Estimated by a model fitted to DFT

| formula | theory | remark | work of separation W_sep [J m-2] |
|---|---|---|---|
| orthorhombic SrCaGe(001) with a hexagonal Na3P(0001) overlayer | ML-r²SCAN+rVV10 | - | 0.9 |
| body-centered cubic Na(100) with an orthorhombic PtGe(001) overlayer | ML-r²SCAN+rVV10 | - | 1.5 |
| film of Be(0001) on ZrO2(111) (baddeleyite type) | ML-r²SCAN+rVV10 | this method failed a lab check: a work of adhesion's change between two substrates | 1.2 |
| hexagonal YB2(11-20) with a cubic ZrRu(110) overlayer | ML-r²SCAN+rVV10 | - | 3.1 |
| P-421c Pd4Se(001) on Pm-3m YbIn(100) | ML-r²SCAN+rVV10 | - | 3.8 |
| Cmmm BiTi8O7(010) on Pnma TcP3(100) | ML-r²SCAN+rVV10 | this method failed a lab check: work of separation | 1.8 |
| cubic Ba3SnO(100) with a rhombohedral Bi3Se4(0001) overlayer | ML-r²SCAN+rVV10 | - | 1.9 |
| rhombohedral Ni3S2(10-11) with a cubic TiN(100) overlayer | ML-r²SCAN+rVV10 | - | 1.3 |
| orthorhombic Cu3AsS4(010) with a ζ-Fe2N-type W2C(101) overlayer | ML-r²SCAN+rVV10 | this method failed a lab check: work of separation | 3.3 |
| MoSi2-type OsAl2(001) with a tetragonal Sr4As2O(001) overlayer | ML-r²SCAN+rVV10 | - | 1.2 |
| film of TiAl(101) on rock salt-structured NaCl(110) | ML-r²SCAN+rVV10 | this method failed a lab check: a work of adhesion's change between two substrates | 0.6 |
| cubic ErAuSn(110) with a trigonal MgBr2(0001) overlayer | ML-r²SCAN+rVV10 | - | 0.5 |
| hexagonal NiSb(0001) with a hexagonal Co(10-11) overlayer | ML-r²SCAN+rVV10 | - | 3.4 |
| cubic antiperovskite K3OI(100) with a tetragonal Cr5B3(001) overlayer | ML-r²SCAN+rVV10 | this method failed a lab check: work of separation | 2.1 |
| P4/mmm CoPt(100) on P4/nmm CuMnAs(100) | ML-r²SCAN+rVV10 | - | 3.6 |
| orthorhombic BiTi8O7(010) with a hexagonal WB2(10-12) overlayer | ML-r²SCAN+rVV10 | - | 2.5 |
| film of Pb(001) on GeO2(110) (rutile type) | ML-r²SCAN+rVV10 | this method failed a lab check: a work of adhesion's change between two substrates | 0.7 |
| trigonal InSiTe3(0001) with a 3C-Ag(111) overlayer | ML-r²SCAN+rVV10 | this method failed a lab check: work of separation | 0.8 |
| orthorhombic FeAl6(100) with a fcc Cu(110) overlayer | ML-r²SCAN+rVV10 | - | 3.4 |
| rhombohedral SrCN2(11-20) with a trigonal Li2ZrF6(10-10) overlayer | ML-r²SCAN+rVV10 | - | 0.5 |
| P-3m1 PtSe2(0001) on Fm-3m SnF3(111) | ML-r²SCAN+rVV10 | this method failed a lab check: work of separation | 0.2 |
| face-centered cubic Al(110) with a tetragonal Mo2N(100) overlayer | ML-r²SCAN+rVV10 | - | 2.3 |
| B2 ThTe(100) with a tetragonal Co2B(101) overlayer | ML-r²SCAN+rVV10 | - | 4.8 |
| I4/mmm ZrH2(112) on I4/mcm Mo5Si3(100) | ML-r²SCAN+rVV10 | - | 3.2 |
| monoclinic TaTe2(20-1) with a rhombohedral Y2C(0001) overlayer | ML-r²SCAN+rVV10 | - | 2.4 |
| rhombohedral NaNO3(10-14) with an orthorhombic BaNb2O6(010) overlayer | ML-r²SCAN+rVV10 | - | 0.5 |
| monoclinic Zn2V2O7(110) with a hexagonal NbN(10-10) overlayer | ML-r²SCAN+rVV10 | this method failed a lab check: work of separation | 1 |
| α-NaFeO2-type KBiS2(10-14) with an orthorhombic ThS2(100) overlayer | ML-r²SCAN+rVV10 | - | 0.4 |
| cubic CoAl(100) with an orthorhombic Ta5B6(010) overlayer | ML-r²SCAN+rVV10 | - | 6.5 |
| monoclinic V2O5(001) with an orthorhombic YF3(010) overlayer | ML-r²SCAN+rVV10 | - | 0.2 |
| cubic PbTiO3(110) with a rhombohedral MoS2(0001) overlayer | ML-r²SCAN+rVV10 | - | 0.3 |
| hexagonal ScTe(10-10) with a tetragonal Ti4O5(100) overlayer | ML-r²SCAN+rVV10 | - | 1.1 |